Estimates, from a fitted model

For each compound: ML-estimated melting temperature [kelvins]; ML-estimated rigidity [GPa]; ML-estimated atomic volume [Å³]
SeI₄ = 380, 5.3, 40.2
BaS₀.₁O₀.₉ (Fm-3m) = 2000, 31.9, 22.7
Yb₃W₂ = 1400, 25.6, 24.9
NiBi4S7 = 990, 22.4, 23.4
Sn5Rh4 = 1500, 58, 18.38
MgCu = 1000, 31.8, 15.51
Bi₂Zn₃ = 730, 15.1, 25.7
Na3InBr6 (P-31c) = 750, 7.0, 30.4
Te₀.₀₈Sc₀.₉₂Cd = 1400, 37.2, 22.1
KAg₂ = 800, 13.5, 25.4
Ba₂O₃ = 1600, 29.6, 18.45
OP = 590, 11.4, 16.57
Hf₄MgO = 2000, 67, 18.43
EuCdSnSe₄ (Ama2) = 1200, 16.2, 28.6
MoO2(IO3)2 = 680, 19.4, 14.86
SmF₂ = 1600, 34.7, 15.38
Cs₂AgGaF₆ = 950, 17.5, 17.63
Lu(NaO)₃ = 1500, 39.9, 14.27
Na₆Mg₇Cd₇S₁₇ = 1200, 16.9, 23.0
Ba₃Nb₂S₇.₈₄Se₀.₁₆ = 1600, 22.3, 25.6
K₂AlAgCl₆ = 640, 8.4, 26.7
Ca₀.₃₅Sr₀.₆₅F₂ = 1600, 36.3, 15.21
Cd₆HgMg₂S₁₂Yb₂ = 1500, 20.9, 23.2
PbSe₀.₁S₀.₉ (Fm-3m) = 1300, 29.0, 26.4
Cs₃Ba₂Sn₄Br₁₅ = 740, 8.0, 36.6
ZrSi₃Pt₆ = 1700, 69, 14.99
La₂Ta₃N₇ = 2200, 112, 13.13
K₃TbF₆ = 1300, 16.6, 18.72
La26Ru8In9 = 1100, 20.7, 30.1
Nb₁₅Sn₃Ta₁₈Yb = 2200, 62, 18.55
K3EuBr6 = 910, 6.8, 36.6
BaAg₂Br₄ = 730, 8.5, 29.8